Approximate values from a learned model for possibly hypothetical materials (not calculations):

RaScInGeO$_6$ (space group No. 2) | ML-r2SCAN | electronic permittivity 3.6
Ca$_4$Si$_3$Ge$_4$O$_{12}$ (space group No. 12) | ML-r2SCAN | electronic permittivity by r2SCAN 4.3
CoBr$_2$·H$_2$O (space group No. 33) | ML-r²SCAN+U+rVV10 | estimated band gap 2.8 eV
hexagonal Sc$_5$Si$_3$(0001) on top of cubic cuprous oxide (110) | ML-r²SCAN+rVV10 (remark: this method failed a lab check) | work of separation 4.4 J/m²